# Approximate values from a learned model for known or invented materials (not simulated directly)

orthorhombic Ba2AgZrSe5 [#36] | ML-r²SCAN+rVV10 | lowest plasma frequency: 0.50 eV
triclinic Re2O4F5 [#1] | ML-r²SCAN+rVV10 shifted to the HSE06 gap | efficiency of an ideal solar cell 0.5 μm thick by direct absorption: 7.2 %
orthorhombic SrInGaTeSe2S [#42], T = 300 K | ML-r²SCAN+rVV10 | isochoric heat capacity: 1.40 MJ/(m³ K)
cubic TiPt3 [#221] | ML-r²SCAN+rVV10 | volume: 14.8 Å³ per atom